Machine-learning estimates, not calculations

AuZn (100)/Lu (10$\bar{1}$0) stack by ML-estimated r²SCAN+rVV10 → work of separation 3.6 J/m²
Zr (0001) bonded to MgF$_{2}$ (100) by ML-estimated r²SCAN+rVV10 (remark: this method failed a lab check: a work of adhesion's change between two substrates) → work of separation 0.86 J/m²